Compound; Theory; Remark; Density [g/cc]
a-Ta18.2W7Ti2.8O72; ML-r2SCAN+rVV10; a learned potential made the glass; 6.58
a-Ca22.2B22.2O55.6; ML-r2SCAN+rVV10; a learned potential made the glass; 2.75
amorphous La72Si28 oxide; ML-r2SCAN+rVV10; a learned potential made the glass; 5.49
amorphous Ta58Nb25Ga9Zr8 oxide; ML-r2SCAN+rVV10; a learned potential made the glass; 6.30
a-Zr23.8Al7.3Si3.5O65.5; ML-r2SCAN+rVV10; a learned potential made the glass; 4.80
a-GeAsSbTe (atomic ratio Ge:As:Sb:Te = 14:9:3:74); ML-r2SCAN+rVV10; a learned potential made the glass; 5.48
amorphous Fe69Zn17Bi14 oxide; ML-r2SCAN+rVV10; a learned potential made the glass; 6.07
a-Ta14.2Nb10Bi6.1O69.7; ML-r2SCAN+rVV10; a learned potential made the glass; 6.66
amorphous As17S53Se30; ML-r2SCAN+rVV10; a learned potential made the glass; 3.12
amorphous Hf63Zr37 oxynitride with 50% N; ML-r2SCAN+rVV10; a learned potential made the glass; 8.41
amorphous Sn62Al28In10 oxide; ML-r2SCAN+rVV10; a learned potential made the glass; 5.92
amorphous Si38B35Al27 oxide; ML-r2SCAN+rVV10; a learned potential made the glass; 2.22
a-GaGeTeSe (atomic ratio Ga:Ge:Te:Se = 5:27:25:43); ML-r2SCAN+rVV10; a learned potential made the glass; 4.73
a-Zr15Y13.2La6.2Hf2.2O63.4; ML-r2SCAN+rVV10; a learned potential made the glass; 5.77
a-Zr19.2Al8.4P6.1O66.3; ML-r2SCAN+rVV10; a learned potential made the glass; 4.36
a-InGeSe (atomic ratio In:Ge:Se = 11:12:77); ML-r2SCAN+rVV10; a learned potential made the glass; 4.58
a-Li27.8Al26.7O28.7N16.8; ML-r2SCAN+rVV10; a learned potential made the glass; 2.66
amorphous Zr88W12 oxide; ML-r2SCAN+rVV10; a learned potential made the glass; 5.72
a-GeTeSe (atomic ratio Ge:Te:Se = 7:63:30); ML-r2SCAN+rVV10; a learned potential made the glass; 5.27
amorphous In55Sb28Ga17 oxide; ML-r2SCAN+rVV10; a learned potential made the glass; 6.43
amorphous Co46B25Ti29; ML-r²SCAN; a learned potential made the glass; 6.75
a-Nb16.5Al10.7Hf2.6Si2.6O67.6; ML-r2SCAN+rVV10; a learned potential made the glass; 4.31
a-Hf19.8La12.3Al5.2O56.4N6.3; ML-r2SCAN+rVV10; a learned potential made the glass; 7.62
FeTiAl metallic glass (atomic ratio Fe:Ti:Al = 75:16:9); ML-r²SCAN; a learned potential made the glass; 6.71
a-Ti25Hf8.3O66.7; ML-r2SCAN+rVV10; a learned potential made the glass; 5.44
amorphous Sn82Si15Ta3 oxide; ML-r2SCAN+rVV10; a learned potential made the glass; 5.96
a-GeAsTe (atomic ratio Ge:As:Te = 45:23:32); ML-r2SCAN+rVV10; a learned potential made the glass; 5.34
a-SiAsTe (atomic ratio Si:As:Te = 12:26:62); ML-r2SCAN+rVV10; a learned potential made the glass; 5.04
WZrHf metallic glass (atomic ratio W:Zr:Hf = 82:10:8); ML-r²SCAN; a learned potential made the glass; 16.17
a-Ta16Zr11.7Hf3.1O69.3; ML-r2SCAN+rVV10; a learned potential made the glass; 7.16
a-La15.4Si15.4B11.9O28.7N28.7; ML-r2SCAN+rVV10; a learned potential made the glass; 4.39
amorphous Si79B16Ge5 oxide; ML-r2SCAN+rVV10; a learned potential made the glass; 2.23